formula  symmetry  system  functional  result
tetragonal Mg2MoPd9  #123  -  ML-r²SCAN  states at Fermi level 0.65 per eV per atom
AlAs0.5Sb0.5/Hg0.4375Cd0.5625Se0.75Te0.25 on GaAs0.3125Sb0.6875(001)  -  -  ML-HSE06 with spin–orbit coupling  predicted first layer's gap 1.54 eV
cubic BaIn2O4  #227  -  ML-r²SCAN  electron Frohlich coupling 1.34
orthorhombic LaC6N9  #63  -  ML-r²SCAN  widest phonon gap 783 cm-1
tetragonal Y2Ir3Ga4Fe  #115  -  ML-r²SCAN  elastic constant (C44) 33.5 GPa
tetragonal Ba3Cu2Cr2As2O5  #139  neutral vacancy on the O sublattice, O-rich growth conditions  ML-r²SCAN  change of net moment 0.46 μB
triclinic BaSr3Bi4S12  #1  -  ML-r2SCAN with spin–orbit coupling  r2SCAN gap with the coupling 1.04 eV
orthorhombic Co3SnO7  #20  -  ML-r²SCAN  log moment slope with log volume 0.88